{"compound": "BeSiP2", "space_group": "I-42d", "system": "(110) surface", "method": "ML-r2SCAN+rVV10", "ionization energy [eV]": 5.83}
{"compound": "cubic KTaO3 (100) with a TiO2 (112) (I41/amd) overlayer", "method": "ML-r2SCAN+rVV10 with HSE06 band edges", "valence offset (film less substrate) [eV]": -1.05}
{"compound": "crystalline PdRe/a-SiO2 interface", "method": "ML-r²SCAN", "remark": "a learned potential made the glass; this method failed a lab check", "effective work function [eV]": 4.61}
{"compound": "Os(0001) on AlF3(01−12) (rhombohedral trifluoride structure)", "method": "ML-r2SCAN+rVV10", "remark": "this method failed a lab check", "work of separation [J/m²]": 0.46}
{"compound": "Se16H16CrCl2O5", "space_group": "P-1", "method": "ML-r2SCAN+rVV10", "estimated band gap [eV]": 0.49}
{"compound": "calcium iridium fluoride (CaIrF6)", "space_group": "R-3", "method": "ML-r2SCAN+rVV10", "hole mass [m_e]": 16.2}
{"compound": "amorphous SiO2/HfO2 stack with an oxide layer whose cations are 50% boron and 50% lutetium", "method": "ML-r²SCAN", "remark": "a learned potential made the glass; this method failed a lab check; the HfO2 is largely crystalline", "threshold shift [V]": -0.186}
{"compound": "glassy Ta0.43Pb0.35Ge0.22O1.865", "method": "ML-r2SCAN+rVV10", "remark": "a learned potential made the glass", "formation energy [eV/atom]": -2.34}
{"compound": "beryllium nickel hafnium sulfide (BeNiHfS4)", "space_group": "I4/mcm", "method": "ML-G0W0 with spin-orbit coupling", "estimated band gap [eV]": 0.85}
{"compound": "barium scandium telluride (BaSc2Te4)", "space_group": "Fmmm", "system": "temp. 300 K", "method": "ML-r2SCAN+rVV10", "isotopically pure lattice thermal conductivity [W/(m K)]": 1.57}
{"compound": "Pt", "system": "Sn in dilute solid solution", "method": "ML-r²SCAN", "heat of solution from its element [eV]": -1.45}
{"compound": "Ti3O", "space_group": "R-3m", "system": "(0001) surface", "method": "ML-r²SCAN", "surface energy [J/m2]": 2.02}
{"compound": "1L PbI2/CuZn (110)", "method": "ML-r2SCAN+rVV10", "unrelaxed work of separation [J/m²]": 0.27}
{"compound": "Hf2Ga3 deposited on AlAs (001)", "method": "ML-r2SCAN with HSE06 band edges", "remark": "this method failed a lab check", "electron barrier [eV]": 0.79}
{"compound": "tetragonal SrO2 (001)/cubic SrF2 (110) junction", "method": "ML-r2SCAN+rVV10", "remark": "this method failed a lab check", "work of separation [J/m²]": 0.50}
{"compound": "manganese sulfide (Mn2S3)", "space_group": "C2/m", "system": "(0 0 1) surface", "method": "ML-r2SCAN+rVV10", "work function [eV]": 5.35}
{"compound": "zirconium technetium germanide (ZrTc4Ge2)", "space_group": "P42/mnm", "system": "(2 1 0) surface", "method": "an ML model of the study of adsorption in HSE06+D4 (starting from r2SCAN+rVV10's structures)", "adsorption energy of O by HSE06+D4 [eV]": -1.52}
{"compound": "AgGa", "space_group": "P6/mmm", "system": "(10-13) surface", "method": "ML-r²SCAN", "surface energy [J/m2]": 0.73}
{"compound": "gallium titanium oxide (Ga4TiO8)", "space_group": "C2/m", "system": "Li_i center", "method": "ML-r2SCAN with HSE06 band edges", "remark": "further charges may be stable", "transition level above valence band (+1/0) [eV]": 3.69}
{"compound": "Ca-Ir-Ni compound CaIrNi", "space_group": "C2221", "method": "ML-r²SCAN", "estimated band gap [eV]": 0.00}
{"compound": "glassy Ge0.65As0.15S0.2", "method": "ML-r2SCAN+rVV10", "remark": "a learned potential made the glass", "density [g/cm³]": 4.62}
{"compound": "Sc-Ni compound Sc3Ni5", "space_group": "Cmmm", "method": "ML-r²SCAN", "bulk modulus [GPa]": 132}
{"compound": "K5IO6", "space_group": "C2/m", "method": "ML-r²SCAN", "formation energy [eV/atom]": -1.35}
{"compound": "Hf2Si deposited on InAlAs2 (110)", "method": "ML-r²SCAN", "interface energy [J/m²]": 0.86}